Estimated by a model fitted to DFT

We ran ML-estimated HSE06 on carbon replacing a silicon atom paired with an extra, interstitial iron atom in 3C-SiC in F-43m (remark: shallow levels aren't counted) and found that its +2/+1 level, VBM-referenced is 1 eV. We ran surrogate HSE06 on Cu at an interstitial site as a nearest neighbour of an interstitial K atom in α-quartz SiO2 (remark: shallow levels aren't counted) and found that its (+2/0) level measured from the valence band maximum is 4.43 eV. When a single C atom replacing B in the first coordination shell of one P atom in place of a host B atom in bulk hexagonal BN is calculated with estimated HSE06 (remark: shallow levels aren't counted), the transition level for +1/0 relative to the VBM is 3.8 eV. We ran estimated HSE06 on La in place of one Zr atom next to W at a Zr site in monoclinic ZrO2 (remark: shallow levels aren't counted) and found that its 0/-1 charge-state transition energy above the VBM is 3.74 eV. When N on the O site next to Ta substituting for In in bixbyite In2O3 is calculated with ML-predicted HSE06 (remark: shallow levels aren't counted), the ε(+6/+5) above the valence band maximum is 0.51 eV. When one Fe atom in place of a host Sc atom as a nearest neighbour of Al at a site normally held by Sc in cubic Sc2O3 in Ia-3 is calculated with ML-predicted HSE06 (remark: shallow levels aren't counted), the energy of the +3/+2 transition above the valence band top is 0.09 eV. We ran surrogate HSE06 on F on O's site next to Mo on Hf's site in ferroelectric orthorhombic HfO2 (remark: shallow levels aren't counted) and found that its transition level above valence band (-3/-4) is 5.6 eV. We ran estimated HSE06 on the first-neighbour pair formed by the Li_Al substitutional defect and Ti at a site normally held by Al in rhombohedral LaAlO3 in R-3c (remark: shallow levels aren't counted) and found that its -1/-2 level, VBM-referenced is 4.43 eV. We ran ML-HSE06 on the Cl_N-Mg_Al pair in wurtzite AlN in P63mc (remark: shallow levels aren't counted) and found that its thermodynamic +1/0 level above the valence band is 5.26 eV. When a nearest-neighbor pair of Sb on the Ga site and substitutional N on the O sublattice in β-Ga2O3 is calculated with estimated HSE06 (remark: shallow levels aren't counted), the transition level above valence band (+1/-1) is 4.04 eV. We ran ML-predicted HSE06 on substitutional Nb on the Ti site and an interstitial Cl atom side by side in anatase TiO2 (remark: shallow levels aren't counted) and found that its ε(+2/+1) referenced to the valence band edge is 2.62 eV. We ran estimated HSE06 on Al in place of one C atom paired with a Zr_C substitution in diamond (C) (remark: shallow levels aren't counted) and found that its +1/0 level relative to the VBM is 2.03 eV. We ran ML-predicted HSE06 on interstitial Mn next to interstitial Ni in zinc-blende ZnSe (remark: shallow levels aren't counted) and found that its thermodynamic charge transition level (+3/+2) from the valence band is 0.25 eV. When a K_i interstitial paired with an extra, interstitial N atom in diamond cubic Si is calculated with estimated HSE06 (remark: shallow levels aren't counted), the energy of the +2/+1 transition above the valence band top is 0.11 eV. We ran estimated HSE06 on Se substituting for O directly beside Mn at a site normally held by Zr in HfZrO4 in Pc (an ordered alloy) (remark: shallow levels aren't counted) and found that its energy of the -1/-2 transition above the valence band top is 3.05 eV. We ran ML-predicted HSE06 on Cl on Se's site next to La on W's site in 2H-WSe2 in P63/mmc (remark: shallow levels aren't counted) and found that its location of ε(+1/0) above the valence band edge is 0.09 eV. When a nearest-neighbor pair of a Ni_i interstitial and interstitial N in α-Al2O3 is calculated with surrogate HSE06 (remark: shallow levels aren't counted), the thermodynamic +4/+3 level above the valence band is 0.5 eV. We ran estimated HSE06 on Ta occupying one Ga site next to substitutional Be on the Ga site in zinc-blende GaP (remark: shallow levels aren't counted) and found that its transition level above valence band (+1/0) is 1.12 eV. When substitutional Nb on the Ga site immediately neighbouring substitutional Te on the As site in zinc-blende GaAs in F-43m is calculated with ML-predicted HSE06 (remark: shallow levels aren't counted), the +2/+1 thermodynamic level (from VBM) is 0.2 eV. When a single Mg atom replacing Ge as a nearest neighbour of an interstitial C atom in SiGe, ordered as zinc blende (the real alloy is random) is calculated with ML-predicted HSE06 (remark: shallow levels aren't counted), the E(-1/-2) − E_VBM is 0.82 eV. We ran ML-estimated HSE06 on a nearest-neighbor pair of a Li_i interstitial and Na in place of one Si atom in β-Si3N4 (remark: shallow levels aren't counted) and found that its 0/-1 charge-state transition energy above the VBM is 1.43 eV. We ran ML-HSE06 on Co at an interstitial site and the Se-on-N substitution side by side in α-GaN (remark: shallow levels aren't counted) and found that its transition level above valence band (+3/+2) is 0.75 eV. When a nearest-neighbor pair of substitutional tellurium on the oxygen sublattice and a Na_Zn substitution in wurtzite ZnO in P63mc is calculated with ML-predicted HSE06 (remark: shallow levels aren't counted), the transition level for +3/+1 relative to the VBM is 0.61 eV. We ran surrogate HSE06 on the nearest-neighbour configuration of Mg occupying one Be site and the H interstitial in wurtzite BeO (remark: shallow levels aren't counted) and found that its transition level above valence band (-1/-3) is 9.42 eV.